Approximate values: calculated results with some random noise added.

If approximate r2SCAN+rVV10 with HSE06 band edges is used for the orthorhombic AgCuS(010)/cubic CdS(110) interface, the resulting valence-band offset (AgCuS minus CdS) is 2.00 eV.
Approximate r2SCAN+rVV10 with HSE06 band edges predicts the valence-band offset (MoTe₂ minus InP) for the hexagonal MoTe₂(0001)/cubic InP(100) interface to be about -1.15 eV.
Note that the approximate r2SCAN+rVV10 with HSE06 band edges valence-band offset (Ho₂O₂Se minus ZrS₂) for the trigonal Ho₂O₂Se(0001)/trigonal ZrS₂(0001) interface (remark: 4f levels left out) is about 0.67 eV.
In this work, the valence-band offset (As₂Te₃ minus BaTiO₃) for C2/m As2Te3(100) on P4mm BaTiO3(100) at the approximate r2SCAN+rVV10 with HSE06 band edges level is 2.1 eV.
Q: What is the approximate r2SCAN+rVV10 with HSE06 band edges valence-band offset (GaN minus TiP₂S₆) for the hexagonal GaN(11-20)/orthorhombic TiP₂S₆(100) interface? A: about 0.2 eV.
Using approximate r2SCAN+rVV10 with HSE06 band edges, we find that the valence-band offset (Nd₂O₃ minus Ag₂SiS₃) for the A-type Nd₂O₃(0001)/monoclinic Ag₂SiS₃(10-1) interface (remark: 4f levels left out) is about 0.34 eV.
The table lists the approximate r2SCAN+rVV10 with HSE06 band edges valence-band offset (PbF₂ minus DyCl₃) for the β-PbF₂(111)/PuBr3-type DyCl₃(010) interface (remark: 4f levels left out) as 0.52 eV.
Our approximate r2SCAN+rVV10 with HSE06 band edges estimate of the valence-band offset (PtS₂ minus BaAu₂O₄) for P-3m1 PtS2(0001) on I41/a BaAu2O4(100) is 1.1 eV.
In approximate r2SCAN+rVV10 with HSE06 band edges, the valence-band offset (ZnF₂ minus Li₂O) associated with the tetragonal ZnF₂(101)/antifluorite Li₂O(111) interface is -2.8 eV.
At the approximate r2SCAN+rVV10 with HSE06 band edges level, the valence-band offset (Si minus SrAgP) for the cubic Si(100)/hexagonal SrAgP(10-10) interface is 0.02 eV.
Modelling the orthorhombic Sb₂Se₃(101)/rhombohedral RbHoO₂(10-14) interface (remark: 4f levels left out) with approximate r2SCAN+rVV10 with HSE06 band edges, one finds that the valence-band offset (Sb₂Se₃ minus RbHoO₂) is about 0.15 eV.
For reference, the approximate r2SCAN+rVV10 with HSE06 band edges valence-band offset (Y₂SiO₅ minus Nb₂O₅) for the monoclinic Y₂SiO₅(20-1)/monoclinic Nb₂O₅(001) interface is about 0.02 eV.
Using approximate r2SCAN+rVV10 with HSE06 band edges, we find that the valence-band offset (CaF₂ minus As₂Te₃) for the fluorite CaF₂(111)/monoclinic As₂Te₃(100) interface is -4.40 eV.
